Please note that all values here are machine-learned estimates of the indicated method's results, not actual calculations or measurements. Some random noise has been added.

According to estimated HSE, the pair binding energy (positive = bound) for neutral defects for a pair made of a titanium interstitial and substitutional calcium in Si equals about 2.2 eV.
This section concerns a substitutional magnesium atom at the interface of Si(111) with an overlayer of WGe₂ (remark: an idealized interface), whose dopant segregation energy in estimated r²SCAN is -3.33 eV.
The estimated r2SCAN+rVV10 prediction for the interfacial work of separation (both surfaces relaxed, impurity retained by the one that binds it more strongly) of a layer of La(111) on a substrate of Hf-terminated SrHfO₃(010) with an amount of boron equivalent to 2.50 ML sandwiched between them (remark: this method failed a lab check: a work of adhesion's change between two substrates) is about 0.72 J m-2.
The estimated HSE E_bind (neutral defects, isolated defects minus complex) for Br on As's site next to Cr on Ga's site in zinc-blende GaAs (F-43m) is 0.53 eV.
Estimated pairing energy (energy released on pairing) for neutral defects for a defect pair of molybdenum at the aluminum position and scandium at the aluminum position in rhombohedral perovskite LaAlO$_3$ (estimated HSE): about 0.6 eV.
According to estimated r²SCAN, the work of adhesion (energy per area to part the interface into relaxed surfaces, leaving the impurity where the energy is lower) for a film of Rh(111) on VN(001) with 4.3 atoms of silicon per square nanometre at the interface (remark: not checked against measurements) equals about 1.61 J m-2.
The estimated r²SCAN result for the interface segregation energy (referenced to the dopant inside the semiconductor, negative if the best interface site attracts it) of substitutional magnesium at the boundary between Ge(001) and a film of HfW₂ (remark: an idealized interface) is -2.1 eV.
Entry for the sulfur-on-Si substitution where TaSi₂ meets SiGe(110) (remark: an idealized interface): estimated r²SCAN segregation energy (final minus initial energy as the dopant leaves the semiconductor interior for the best interface site) = -3.16 eV.
Note on substitutional beryllium on the Si site sitting between the Yb film and the Si(001) surface (remark: an idealized interface): segregation energy (negative when the best interface site is more stable than a site inside the semiconductor) with estimated r²SCAN is about -1.27 eV.
For the (Ti_Si–Zr_Si) defect complex in silicon, we find the estimated HSE E_bind (neutral defects, isolated defects minus complex) to be about 2.3 eV.
